Output of a DFT surrogate (not calculations):

With ML-r²SCAN, we obtain for amorphous silicon aluminum oxynitride (Al/(Si+Al) = 0.06, N/(N+O) = 0.25) (remark: a learned potential made the glass) a static dielectric constant of 5.0.
With ML-r²SCAN, we obtain for amorphous Ti0.67Ta0.33O2.17 (remark: a learned potential made the glass) a static dielectric constant of 26.
With ML-r²SCAN, we obtain for amorphous Bi0.35Sr0.34B0.31O1.33 (remark: a learned potential made the glass) a static dielectric constant of 14.
Calculations on amorphous Al0.54Si0.26Nb0.2O1.83 with ML-r²SCAN (remark: a learned potential made the glass) yield a static dielectric constant of 9.
With ML-r²SCAN, we obtain for amorphous Ca0.54K0.46O0.77 (remark: a learned potential made the glass) a static dielectric constant of 12.
With ML-r²SCAN, we obtain for amorphous Ge0.55Mg0.36Al0.09O1.59 (remark: a learned potential made the glass) a static dielectric constant of 9.
Calculations on amorphous Si–C (62 at.% Si and 38 at.% C, 2.292 g/cc) with ML-r²SCAN (remark: a learned potential made the glass) yield a static dielectric constant of 15.
Calculations on amorphous Si58Ni42 oxynitride with 17% N with ML-r²SCAN (remark: a learned potential made the glass) yield a static dielectric constant of 7.0.
With ML-r²SCAN, we obtain for amorphous In65Al19Sn8Si8 oxide (remark: a learned potential made the glass) a static dielectric constant of 14.
Calculations on amorphous In61Sn21Mg14W4 oxide with ML-r²SCAN (remark: a learned potential made the glass) yield a static dielectric constant of 16.
Calculations on amorphous hafnium lanthanum scandium oxynitride (La/(Hf+La+Sc) = 0.39, Sc/(Hf+La+Sc) = 0.19, N/(N+O) = 0.5) with ML-r²SCAN (remark: a learned potential made the glass) yield a static dielectric constant of 25.
With ML-r²SCAN, we obtain for amorphous As36Y35Ga29 oxide (remark: a learned potential made the glass) a static dielectric constant of 13.
With ML-r²SCAN, we obtain for amorphous hafnium aluminum oxynitride (Al/(Hf+Al) = 0.06, N/(N+O) = 0.72) (remark: a learned potential made the glass) a static dielectric constant of 25.
With ML-r²SCAN, we obtain for amorphous hafnium zirconium lanthanum oxynitride (Zr/(Hf+Zr+La) = 0.34, La/(Hf+Zr+La) = 0.14, N/(N+O) = 0.41) (remark: a learned potential made the glass) a static dielectric constant of 26.
With ML-r²SCAN, we obtain for amorphous W24Se59Te17 (remark: a learned potential made the glass) a static dielectric constant of 14.
Calculations on amorphous Ta58Sb27Ti8Nb7 oxide with ML-r²SCAN (remark: a learned potential made the glass) yield a static dielectric constant of 18.